# Values estimated by a neural network for real and hypothetical materials

Calculations on the (210) surface of Nd3InS [Pm-3m] with ML-r2SCAN+rVV10 yield a surface formation energy of 1.21 J/m^2. With ML-r2SCAN+rVV10, we obtain for a (1 0 0)-oriented Ca4 O4 Sb1 Sc1 surface [I4/m, #87] a surface formation energy of 0.90 J/m^2. With ML-r2SCAN meta-GGA, we obtain for a (1 0 -3)-oriented ordered MgSnAs1.5P0.5 surface [C2, #5] a surface formation energy of 0.73 J/m^2. Calculations on a (2 1 0)-oriented K1 Pt4 Si4 surface [I422, #97] with ML-r2SCAN meta-GGA yield a surface formation energy of 1.04 J/m^2.